# Predictions of a model fitted to DFT (not first-principles results)

- Ni₉Zn₂Al (space group P4/mmm, tetragonal): ML-DFT-r2SCAN universal anisotropy index 1.84
- BeGa₂Se₄ (space group I-4, tetragonal), Ga-on-Be antisite defect, in the growth that favours it most: ML-r2SCAN with HSE06 band edges (remark: further charges may be stable) formation energy with Fermi level at valence band top (charge 0) 1.27 eV